{"compound": "InGa4As5P2", "space_group": "P21, #4", "method": "ML-r2SCAN+rVV10, without spin-orbit coupling, over all directions", "electron band mass [m0]": 0.177}
{"compound": "C10H24Cl3HgN", "space_group": "P-1, #2", "method": "ML-r2SCAN+rVV10", "electron band mass [m0]": 1.66}
{"compound": "Na3Li3Lu2Ti3F24", "space_group": "Cc, #9", "method": "ML-DFT (r2SCAN)", "electron band mass [m0]": 38}
{"compound": "Mn4Bi6As5S10", "space_group": "P4/n, #85", "method": "ML-DFT (r2SCAN)", "electron band mass [m0]": 0.73}
{"compound": "SrCaFe(AsO4)2", "space_group": "P-1", "method": "ML-r2SCAN+U", "electron band mass [m0]": 0.49}
{"compound": "In2FeRhF12", "space_group": "C2, #5", "method": "ML-r2SCAN+rVV10", "electron band mass [m0]": 18.0}
{"compound": "K2BeCd4Te6", "space_group": "P-1, #2", "method": "ML-r2SCAN+rVV10", "electron band mass [m0]": 0.206}
{"compound": "NaLa(NH2)4", "space_group": "C2/c, #15", "method": "ML-DFT (r2SCAN)", "electron band mass [m0]": 0.51}
{"compound": "BaBi2SnS6", "space_group": "R3, #146", "method": "ML-r2SCAN+rVV10", "electron band mass [m0]": 0.82}
{"compound": "InGaTeSe4", "space_group": "Cc", "method": "ML-HSE06 with spin-orbit coupling where it matters, over all directions", "electron band mass [m0]": 0.41}
{"compound": "Cu2OF2", "space_group": "Ibam, #72", "method": "ML-DFT (r2SCAN)", "electron band mass [m0]": 6.9}
{"compound": "AuScGeS3", "space_group": "Cmcm, #63", "method": "ML-DFT (r2SCAN)", "electron band mass [m0]": 0.43}
{"compound": "La3Ag3HfSe8", "space_group": "R-3m, #166", "method": "ML-r2SCAN+rVV10", "electron band mass [m0]": 0.99}
{"compound": "H3SbS3", "space_group": "R3c, #161", "method": "ML-DFT (r2SCAN)", "electron band mass [m0]": 0.70}
{"compound": "C12H16RbBrN4O6", "space_group": "P-421c, #114", "method": "ML-r2SCAN+rVV10", "electron band mass [m0]": 10.4}
{"compound": "Y2OS2", "space_group": "P21/c, #14", "method": "ML-DFT (r2SCAN)", "electron band mass [m0]": 2.39}
{"compound": "Sr3Ga2As4", "space_group": "Pnnm, #58", "method": "ML-r2SCAN+rVV10", "electron band mass [m0]": 0.170}
{"compound": "MnNp3O8", "space_group": "Cmmm, #65", "method": "ML-DFT (r2SCAN)", "electron band mass [m0]": 8.0}
{"compound": "Fr3La2BiSe6", "space_group": "C2/m, #12", "method": "ML-r2SCAN+rVV10", "electron band mass [m0]": 0.74}
{"compound": "Fr2ThZnBr5Cl3", "space_group": "P212121", "method": "ML-r2SCAN+rVV10", "electron band mass [m0]": 12.3}
{"compound": "Zr5Mo11TcSbO48", "space_group": "Cm, #8", "method": "ML-r2SCAN+rVV10", "electron band mass [m0]": 3.9}
{"compound": "C7H8BrNO6", "space_group": "P-1", "method": "ML-r2SCAN+rVV10", "electron band mass [m0]": 5.2}
{"compound": "Y6MoO12", "space_group": "R-3", "method": "ML-DFT (r2SCAN)", "electron band mass [m0]": 10.0}
{"compound": "Lu2Ga6Te2Pd3Br26", "space_group": "C2/m, #12", "method": "ML-r2SCAN+rVV10", "electron band mass [m0]": 8.2}